* LaPt2 on ZnO(000-1): ML-r²SCAN interfacial energy σ -1.59 J/m^2